Surrogate-model predictions for real and hypothetical materials (not simulated directly).

Q: What does ML-r²SCAN+rVV10 give for melt-quenched amorphous germanium-tellurium-selenium (51 at.% Ge, 22 at.% Te and 27 at.% Se) (remark: a learned potential made the glass)?
A: The Young's modulus is 30.9 GPa.

Task: estimate the ML-r²SCAN+rVV10 result for melt-quenched amorphous C:H (89 at.% C and 11 at.% H, 2.259 g/cm3) (remark: a learned potential made the glass).
Answer: Young's modulus 276 GPa